Estimated by a model fitted to DFT

When iron(II,III) oxide (100) deposited on strontium hafnate (010) is calculated with ML-predicted r²SCAN+rVV10 (remark: this method failed a lab check: work of separation), the work of interfacial separation is 2.23 J m⁻².

We ran ML-predicted r²SCAN+rVV10 on disilicon dinitride oxide (100) deposited on K₂Pt (110) and found that its work of interfacial separation is 2.08 J m⁻².

We ran ML-predicted r²SCAN+rVV10 on Cmcm BaPd(010) on P-62m TaN(10-10) and found that its work of interfacial separation is 2.28 J m⁻².

We ran ML-predicted r²SCAN+rVV10 on zinc diarsenide (100) deposited on Sr₃Ti₂O₇ (001) and found that its work of interfacial separation is 0.49 J m⁻².

We ran ML-predicted r²SCAN+rVV10 on silicon diselenide (110) deposited on calcium zirconate (010) and found that its work of interfacial separation is 0.42 J m⁻².

We ran ML-predicted r²SCAN+rVV10 on Pd₇Se₂ (001) deposited on zinc oxide (11-20) (remark: this method failed a lab check: work of separation) and found that its work of interfacial separation is 1.33 J m⁻².

When iron (110) deposited on silver aluminum telluride (103) is calculated with ML-predicted r²SCAN+rVV10 (remark: this method failed a lab check: work of separation), the work of interfacial separation is 2.01 J m⁻².

We ran ML-predicted r²SCAN+rVV10 on NbIr (101) deposited on titanium(III) oxide (11-20) and found that its work of interfacial separation is 3.57 J m⁻².

We ran ML-predicted r²SCAN+rVV10 on tantalum (100) deposited on Ta₃Al₂C (100) and found that its work of interfacial separation is 4.67 J m⁻².

When nickel (100) deposited on cubic zirconia (110) is calculated with ML-predicted r²SCAN+rVV10 (remark: this method failed a lab check: work of separation), the work of interfacial separation is 1.94 J m⁻².

We ran ML-predicted r²SCAN+rVV10 on KNdTe₂ (10-14) deposited on dicalcium germanide (100) and found that its work of interfacial separation is 0.74 J m⁻².

When rubidium calcium fluoride (100) deposited on AgLaOS (001) is calculated with ML-predicted r²SCAN+rVV10, the work of interfacial separation is 0.64 J m⁻².